- Zr-ended orthorhombic perovskite-structured SrZrO<sub>3</sub>(101)–Y(0001) interface: ML-r2SCAN+rVV10 with HSE06 band edges electron barrier height 0.7 eV
- wolframite-structured MgWO<sub>4</sub>(−111)–Pb(111) interface: ML-r2SCAN+rVV10 with HSE06 band edges electron barrier height 0.4 eV
- lithium metasilicate-structured Li<sub>2</sub>SiO<sub>3</sub>(100)–In(101) interface: ML-r2SCAN+rVV10 with HSE06 band edges electron barrier height 3.1 eV
- lithium niobate-structured LiNbO<sub>3</sub>(11−20)–NiAl(110) interface: ML-r2SCAN+rVV10 with HSE06 band edges electron barrier height 0.7 eV
- BaO-ended cubic perovskite-structured BaZrO<sub>3</sub>(001)–Mo(110) interface: ML-r2SCAN+rVV10 with HSE06 band edges electron barrier height 1.0 eV
- zircon-structured YVO<sub>4</sub>(100)–Sb(0001) interface: ML-r2SCAN+rVV10 with HSE06 band edges electron barrier height 0.4 eV
- scheelite-structured CaWO<sub>4</sub>(001)–Pb(001) interface: ML-r2SCAN+rVV10 with HSE06 band edges electron barrier height 1.0 eV
- orthorhombic perovskite-structured LaScO<sub>3</sub>(010)–TiAl(101) interface: ML-r2SCAN+rVV10 with HSE06 band edges electron barrier height 2.1 eV
- Sn-ended orthorhombic perovskite-structured CaSnO<sub>3</sub>(010)–Tl(0001) interface: ML-r2SCAN+rVV10 with HSE06 band edges electron barrier height 1.1 eV
- rock salt-structured KCl(001)–Zn(0001) interface: ML-r2SCAN+rVV10 with HSE06 band edges electron barrier height 3.0 eV
- Pd(001) on SiC(11−20) (4H structure): ML-r2SCAN+rVV10 with HSE06 band edges electron barrier height 1.8 eV
- Co(0001) on Ta2O5(110) (B-type pentoxide structure): ML-r2SCAN+rVV10 with HSE06 band edges electron barrier height 1.8 eV